Rough figures, taken from calculations and perturbed at random

approximate HSE06 run on α-alumina, vacancy-H pair (V_Al–H_i) (remark: v_Al can rearrange into a lower defect) finished: association energy ((V_Al-H_i)⁻ formed from V_Al²⁻ + H_i⁺, positive if bound) = 2.28 eV
approximate HSE06 run on ordered Hf0.5Zr0.5O2 (Pc), Sc-Y pair (ScHf–YZr), an ordered alloy (remark: the host may rearrange around Sc_Hf–Y_Zr(+2); the host may rearrange around Sc_Hf(+1); the host may rearrange around Y_Zr(+1)) finished: association energy ((Sc_Hf-Y_Zr)²⁺ formed from Sc_Hf⁺ + Y_Zr⁺, positive if bound) = 0.64 eV
approximate HSE06 run on cubic yttrium oxide, Ca-vacancy pair (CaY–VY) (remark: the host may rearrange around Ca_Y–v_Y(-1)) finished: association energy ((Ca_Y-V_Y)⁻ formed from Ca_Y⁻ + V_Y⁰, positive if bound) = 0.25 eV
approximate HSE06 run on 2H-tungsten diselenide, N-N pair (NSe–NSe) (remark: N_Se–N_Se(-2) has its parts in two layers) finished: association energy ((N_Se-N_Se)²⁻ formed from N_Se⁻ + N_Se⁻, positive if bound) = -0.08 eV
approximate HSE06 run on monoclinic HfO2 (P21/c), C on O's site next to Nb on Hf's site (remark: C_O–Nb_Hf(+7) may not be converged; the host may rearrange around C_O(+6); C_O(+6) may not be converged) finished: association energy (Fermi level at the host's own trapped hole's level, positive if bound) = -1.23 eV
approximate HSE06 run on HfSiO4 (hafnium silicate) (I4_1/amd), Si-Ti pair (SiHf–TiHf) finished: association energy ((Si_Hf-Ti_Hf)⁻ formed from Si_Hf⁰ + Ti_Hf⁻, positive if bound) = -0.11 eV
approximate HSE06 run on quartz (silica) (P3_221), Hf-Zr pair (HfSi–ZrSi) finished: association energy (E_F = E_v + E_g/2, positive if bound) = -0.17 eV
approximate HSE06 run on 4H-silicon carbide (P6_3mc), vacancy-F pair (V_Si–F_i) (remark: v_Si–F_i can rearrange into a lower defect; v_Si can rearrange into a lower defect) finished: association energy ((V_Si-F_i)⁻ formed from V_Si⁰ + F_i⁻, positive if bound) = 3.15 eV
approximate HSE06 run on zircon-type ZrSiO4, N-vacancy pair (NO–VO) (remark: N_O–v_O(+4) may not be converged) finished: association energy ((N_O-V_O)⁴⁺ formed from N_O²⁺ + V_O²⁺, positive if bound) = -0.37 eV
approximate HSE06 run on h-boron nitride (P6_3/mmc), C-vacancy pair (CB–VN) (remark: C_B–v_N can rearrange into a lower defect) finished: association energy ((C_B-V_N)⁰ formed from C_B⁰ + V_N⁰, positive if bound) = 2.16 eV
approximate HSE06 run on rutile TiO2 (P42/mnm), Al on Ti's site next to a vacancy of O (remark: sensitive to the host's soft mode) finished: association energy ((Al_Ti-V_O)⁰ formed from Al_Ti⁻ + V_O⁺, positive if bound) = 0.11 eV
approximate HSE06 run on wurtzite zinc oxide (P6_3mc), Al-vacancy pair (AlZn–VZn) finished: association energy (E_F = E_v + E_g/2, positive if bound) = 1.38 eV
approximate HSE06 run on wurtzite gallium nitride (P6_3mc), P-Sc pair (PN–ScGa) finished: association energy (neutral defects, positive if bound) = -0.26 eV
approximate HSE06 run on monoclinic zirconia (P2_1/c), vacancy-vacancy pair (VO–VO) finished: association energy (E_F = E_v + E_g/2, positive if bound) = -0.46 eV
approximate HSE06 run on zinc-blende CdTe (F-43m), P on Te's site next to a vacancy of Te (remark: the host may rearrange around P_Te–v_Te(-1)) finished: association energy ((P_Te-V_Te)⁻ formed from P_Te⁻ + V_Te⁰, positive if bound) = 0.64 eV
approximate HSE06 run on zinc-blende GaAs (F-43m), Si on As's site next to interstitial H finished: association energy (E_F = E_v + E_g/2, positive if bound) = 0.64 eV